Estimated by a model fitted to DFT

{"formula": "polar orthorhombic hafnium oxide", "sg": "Pca2_1, no. 29", "case": "complex formed by indium at the hafnium position and an oxygen monovacancy (In_Hf–V_O)", "xc": "estimated DFT-HSE06", "binding energy of the complex for neutral defects (isolated defects minus complex) [eV]": 4.03}
{"formula": "rutile tin dioxide", "case": "complex formed by carbon at the tin position and titanium at the tin position (C_Sn–Ti_Sn)", "xc": "ML-estimated DFT-HSE06", "binding energy of the complex for neutral defects (isolated defects minus complex) [eV]": 0.35}
{"formula": "cubic scandium oxide", "sg": "Ia-3, no. 206", "case": "complex formed by calcium at the scandium position and strontium at the scandium position (Ca_Sc–Sr_Sc)", "xc": "surrogate DFT-HSE06", "remark": "shallow levels aren't counted", "transition level ε(0/2-) measured down from the CBM [eV]": 4.57}
{"formula": "zincblende gallium phosphide", "case": "complex formed by lithium at the gallium position and sulfur at the phosphorus position (Li_Ga–S_P)", "xc": "ML-DFT-HSE06", "remark": "shallow levels aren't counted", "transition level ε(0/-) measured from the VBM [eV]": 0.21}
{"formula": "alpha-germanium", "case": "complex formed by a substitutional nitrogen dopant and interstitial nickel (N_Ge–Ni_i)", "xc": "surrogate DFT-HSE06", "binding energy of the complex for (N_Ge–Ni_i)^• formed from N_Ge^• + Ni_i^× (isolated defects minus complex) [eV]": 0.4}
{"formula": "4H-silicon carbide", "sg": "P6_3mc, no. 186", "case": "complex formed by boron at the carbon position and fluorine at the carbon position (B_C–F_C)", "xc": "surrogate DFT-HSE06", "remark": "shallow levels aren't counted", "transition level ε(2+/0) measured from the VBM [eV]": 1.41}
{"formula": "ordered Hf0.5Zr0.5O2", "sg": "Pc, no. 7", "case": "complex formed by sodium at the hafnium position and yttrium at the zirconium position (Na_Hf–Y_Zr), ordered alloy", "xc": "surrogate DFT-HSE06", "binding energy of the complex for (Na_Hf–Y_Zr)′′ formed from Na_Hf′ + Y_Zr′ (isolated defects minus complex) [eV]": 0.11}
{"formula": "alpha-Al2O3", "sg": "R-3c", "case": "La on Al's site next to Te on O's site", "xc": "estimated DFT-HSE06", "binding energy of the complex for neutral defects (isolated defects minus complex) [eV]": 0.57}
{"formula": "diamond-cubic carbon", "case": "diffusion of interstitial sulfur, doubly positive", "xc": "ML-DFT-HSE06", "migration barrier [eV]": 2.51}
{"formula": "hexagonal germanium dioxide", "case": "complex formed by yttrium at the germanium position and interstitial potassium (Y_Ge–K_i)", "xc": "estimated DFT-HSE06", "binding energy of the complex for (Y_Ge–K_i)′′ formed from Y_Ge′ + K_i′ (isolated defects minus complex) [eV]": 0.05}
{"formula": "wurtzite aluminum nitride", "case": "complex formed by zirconium at the aluminum position and interstitial beryllium (Zr_Al–Be_i)", "xc": "estimated DFT-HSE06", "binding energy of the complex for (Zr_Al–Be_i)^× formed from Zr_Al^× + Be_i^× (isolated defects minus complex) [eV]": 1.05}
{"formula": "wurtzite ZnO", "sg": "P63mc", "case": "La on Zn's site next to interstitial vanadium (V, which isn't a vacancy)", "xc": "surrogate DFT-HSE06", "binding energy of the complex for (La_Zn–vanadium_i)^× formed from La_Zn^• + vanadium_i^• + 2 e⁻ (isolated defects minus complex) [eV]": -0.26}
{"formula": "diamond cubic silicon", "case": "complex formed by a substitutional germanium dopant and a substitutional strontium dopant (Ge_Si–Sr_Si)", "xc": "ML-DFT-HSE06", "binding energy of the complex for (Ge_Si–Sr_Si)′ formed from Ge_Si^× + Sr_Si′ (isolated defects minus complex) [eV]": 0.19}
{"formula": "ZrO2", "sg": "P42/nmc", "case": "Ta migration by the interstitial mechanism, tetragonal, charge +2", "xc": "ML-predicted DFT-r2SCAN", "migration barrier [eV]": 2.37}
{"formula": "α-quartz silica", "case": "diffusion of oxygen-site selenium via oxygen vacancies, doubly positive", "xc": "ML-estimated DFT-r2SCAN", "migration barrier [eV]": 3.94}
{"formula": "cubic Y2O3", "sg": "Ia-3", "case": "Hf on Y's site next to Ta on Y's site", "xc": "ML-estimated DFT-HSE06", "binding energy of the complex for (Hf_Y–Ta_Y)^× formed from Hf_Y^× + Ta_Y^× (isolated defects minus complex) [eV]": 0.35}